AgNi₂Sn (R3m) was studied in ML-DFT-r2SCAN, where its intraband plasma frequency equals 6.02 eV.